Surrogate-model predictions

formula  space group  system  theory  result
InGaZnO4  P2/m  1NN complex of the Sr_Ga substitutional defect with the Ti_Ga substitutional defect, an ordered alloy  ML-predicted HSE06  binding energy (positive if they attract) (Sr_Ga(0) + Ti_Ga(+1) → Sr_Ga–Ti_Ga(+1)) 0.24 eV
silicon  -  interstitial Cu next to interstitial Ni  ML-predicted HSE06  binding energy with the Fermi level at the conduction band's bottom 0.18 eV
4H-SiC  -  Ag on Si's site next to Sr on C's site  estimated HSE06  binding energy of the complex formed via Ag_Si(-1) + Sr_C(+2) → Ag_Si–Sr_C(+1) 3.41 eV
Hf0.5Zr0.5O2 in hafnia's polar orthorhombic form, with Hf and Zr in alternate (001) planes  -  complex of a Be_Hf substitution and substitutional La on the Hf sublattice  ML-estimated HSE06  complex binding energy, Be_Hf(-2) + La_Hf(-1) → Be_Hf–La_Hf(-3) 0.22 eV
zinc-blende GaAs  -  nearest-neighbor pair of Zr at a Ga site and Be in place of one Ga atom  surrogate HSE06  fixed-charge binding energy for Be_Ga(-1) + Zr_Ga(+1) → Be_Ga–Zr_Ga(0) 0.31 eV
monoclinic HfO2  -  substitutional Se on the O site as a nearest neighbour of interstitial F  ML-estimated HSE06  pair binding energy (Se_O(0) + F_i(-1) → Se_O–F_i(-1)) 0.52 eV
B4 ZnO  -  V_Zn-Fe_i complex  estimated HSE06  energy lowering upon pairing, v_Zn(-1) + Fe_i(+2) → v_Zn–Fe_i(+1) 4.1 eV
rutile SnO2  -  substitutional phosphorus on the tin sublattice paired with tantalum replacing a tin atom  estimated HSE06  charge-conserving binding energy for P_Sn(+1) + Ta_Sn(+1) → P_Sn–Ta_Sn(+2) -0.06 eV